Estimated by a model fitted to DFT

Cobalt interstitial migration in zinc-blende gallium arsenide (space group F$\bar{4}$3m, #216) (net charge 0) was studied in ML-predicted hybrid DFT (HSE06), where its migration barrier equals 0.33 eV.

Platinum interstitial migration in zinc-blende ZnSe (space group F$\bar{4}$3m, #216) (doubly positive) was studied in ML-estimated hybrid DFT (HSE06), where its migration barrier equals 0.8 eV.

Within ML-estimated hybrid DFT (HSE06), carbon interstitial migration in zinc-blende ZnTe (space group F$\bar{4}$3m, #216) (net charge 0) is found to have a migration barrier of 0.72 eV.

Within ML-DFT (r2SCAN), Hf migration by the interstitial mechanism in Al2O3 (space group C2/m) (θ-phase, charge 0) is found to have a migration barrier of 1.23 eV.

Within estimated DFT (r2SCAN), gallium interstitial migration in bulk 2H-tungsten diselenide (space group P6$_3$/mmc, #194) (singly negative) is found to have a migration barrier of 1.3 eV.

Within surrogate DFT (r2SCAN), phosphorus interstitial migration in wurtzite aluminum nitride (space group P6$_3$mc, #186) (singly positive) is found to have a migration barrier of 1.25 eV.

Within ML-predicted DFT (r2SCAN), vacancy-mediated iron diffusion on the zirconium sublattice in monoclinic zirconia (space group P2$_1$/c, #14) (net charge 0) is found to have a migration barrier of 2.93 eV.

Within surrogate DFT (r2SCAN), vacancy-mediated nickel diffusion on the aluminum sublattice in fcc aluminum (space group Fm$\bar{3}$m, #225) is found to have a migration barrier of 0.93 eV.

Within ML-DFT (r2SCAN), molybdenum interstitial migration in β-gallium oxide (space group C2/m, #12) (triply positive) is found to have a migration barrier of 1.47 eV.

Within ML-predicted DFT (r2SCAN), vacancy-mediated germanium diffusion on the magnesium sublattice in rock-salt magnesium oxide (space group Fm$\bar{3}$m, #225) (doubly negative) is found to have a migration barrier of 2.18 eV.

Within ML-predicted DFT (r2SCAN), nitrogen interstitial migration in zinc-blende gallium phosphide (space group F$\bar{4}$3m, #216) (net charge 0) is found to have a migration barrier of 1.37 eV.

Within ML-predicted hybrid DFT (HSE06), iron interstitial migration in cuprite cuprous oxide (space group Pn$\bar{3}$m, #224) (singly positive) is found to have a migration barrier of 0.21 eV.